Values estimated by a neural network (not simulated directly):

Calculations on Nb5Ni (Cmmm) with ML-DFT-r2SCAN yield an imaginary dielectric function ε2 (interband only) at 0.5 eV of 130.

With ML-DFT-r2SCAN, we obtain for Sr2MgPd4Sb3 (P-4m2) an imaginary dielectric function ε2 (interband only) at 0.5 eV of 55.

Calculations on Al5PdLa (P4/mmm, tetragonal) with ML-DFT-r2SCAN yield an imaginary dielectric function ε2 (interband only) at 0.5 eV of 29.4.

Calculations on Ga4LaB (Immm, orthorhombic) with ML-DFT-r2SCAN yield an imaginary dielectric function ε2 (interband only) at 0.5 eV of 80.

With ML-DFT-r2SCAN, we obtain for Mn3Co5Sn11Ru3Rh2 (F-43m) an imaginary dielectric function ε2 (interband only) at 0.5 eV of 41.6.

With ML-DFT-r2SCAN, we obtain for Ga6Sc4Sr (P-6m2, hexagonal) an imaginary dielectric function ε2 (interband only) at 0.5 eV of 48.

With ML-DFT-r2SCAN, we obtain for In2Ni5Au (I4/mmm) an imaginary dielectric function ε2 (interband only) at 0.5 eV of 52.

With ML-DFT-r2SCAN, we obtain for SrZnSn5 (P3m1) an imaginary dielectric function ε2 (interband only) at 0.5 eV of 50.

With ML-DFT-r2SCAN, we obtain for Rh5ScGe (P4/mmm, tetragonal) an imaginary dielectric function ε2 (interband only) at 0.5 eV of 88.

Calculations on Bi2Sn2AgCa2Sb2 (I4/mmm, tetragonal) with ML-r2SCAN+rVV10 yield an imaginary dielectric function ε2 (interband only) at 0.5 eV of 102.

With ML-DFT-r2SCAN, we obtain for Ni12PB5 (Pc, monoclinic) an imaginary dielectric function ε2 (interband only) at 0.5 eV of 95.

With ML-DFT-r2SCAN, we obtain for MgPd9Bi2 (R-3m) an imaginary dielectric function ε2 (interband only) at 0.5 eV of 69.

With ML-DFT-r2SCAN, we obtain for Hf5Sn2Si2 (P4mm) an imaginary dielectric function ε2 (interband only) at 0.5 eV of 54.

With ML-DFT-r2SCAN, we obtain for Ag2Zr3P4 (P-3m1, trigonal) an imaginary dielectric function ε2 (interband only) at 0.5 eV of 31.3.

With ML-DFT-r2SCAN, we obtain for BaLaCu2Ni2Ge3Au (P31m, trigonal) an imaginary dielectric function ε2 (interband only) at 0.5 eV of 47.

With ML-DFT-r2SCAN, we obtain for Ru3CuLa3 (Imm2, orthorhombic) an imaginary dielectric function ε2 (interband only) at 0.5 eV of 52.

Calculations on Ag16Fe6GaAl2Y12 (P-31m, trigonal) with ML-DFT-r2SCAN yield an imaginary dielectric function ε2 (interband only) at 0.5 eV of 85.

Calculations on In2CrCu (Cmcm, orthorhombic) with ML-DFT-r2SCAN yield an imaginary dielectric function ε2 (interband only) at 0.5 eV of 45.0.

With ML-DFT-r2SCAN, we obtain for Al8Pd4La (I4/mmm, tetragonal) an imaginary dielectric function ε2 (interband only) at 0.5 eV of 58.

With ML-DFT-r2SCAN, we obtain for InNb2N (P-3m1, trigonal) an imaginary dielectric function ε2 (interband only) at 0.5 eV of 47.

With ML-DFT-r2SCAN, we obtain for SnBaGe (P63/mmc, hexagonal) an imaginary dielectric function ε2 (interband only) at 0.5 eV of 15.1.

With ML-r2SCAN+rVV10, we obtain for LaSbO (P4/nmm) an imaginary dielectric function ε2 (interband only) at 0.5 eV of 8.3.

Calculations on Bi2YSr (R-3m, rhombohedral) with ML-r2SCAN+rVV10 yield an imaginary dielectric function ε2 (interband only) at 0.5 eV of 16.9.

With ML-DFT-r2SCAN, we obtain for CsZr4NbTe6 (Cmcm) an imaginary dielectric function ε2 (interband only) at 0.5 eV of 16.9.